Surrogate-model predictions

Q: What does ML-r²SCAN+rVV10 give for TaNi₂(001) (I4/mmm) on a Ti₅Al₂C₃(0001) (R-3m) substrate?
A: The work of separation is 4.8 J/m².

Q: What does ML-r²SCAN+rVV10 give for Cu₃TaS₄(110) (P-43m) on a Fe₂O₃(01-12) (R-3c) substrate?
A: The work of separation is 0.7 J/m².

Task: estimate the ML-r²SCAN+rVV10 result for LaMg₂(111) (Fd-3m) on a Zr₂N₂S(0001) (P6₃/mmc) substrate (remark: this method failed a lab check: work of separation).
Answer: work of separation 2.2 J/m²

Q: What does ML-r²SCAN+rVV10 give for I4/mmm Y2BiO2(001) on I4/m Hf5Te4(110)?
A: The work of separation is 1.5 J/m².

Q: What does ML-r²SCAN+rVV10 give for LiC(011) (Immm) on a ZnS(100) (F-43m) substrate?
A: The work of separation is 0.8 J/m².

Task: estimate the ML-r²SCAN+rVV10 result for ScPd₃(100) (Pm-3m) on a CdS(110) (F-43m) substrate (remark: this method failed a lab check: work of separation).
Answer: work of separation 1.9 J/m²

Q: What does ML-r²SCAN+rVV10 give for TaNi₃(100) (Pmmn) on a La(100) (Fm-3m) substrate?
A: The work of separation is 3.2 J/m².

Task: estimate the ML-r²SCAN+rVV10 result for Al(110) (Fm-3m) on an ErMg(110) (Pm-3m) substrate.
Answer: work of separation 2.3 J/m²

Q: What does ML-r²SCAN+rVV10 give for RbDyO₂(10-14) (R-3m) on a RbO(011) (Immm) substrate?
A: The work of separation is 0.4 J/m².

Task: estimate the ML-r²SCAN+rVV10 result for Cmcm BaPd(010) on Fm-3m YP(100).
Answer: work of separation 0.7 J/m²

Q: What does ML-r²SCAN+rVV10 give for Fm-3m Pd(111) on Pm-3m BaMoO3(111)?
A: The work of separation is 3.7 J/m².

Q: What does ML-r²SCAN+rVV10 give for V₃Sb(100) (Pm-3n) on a Ta₂C(10-10) (P-3m1) substrate?
A: The work of separation is 5.5 J/m².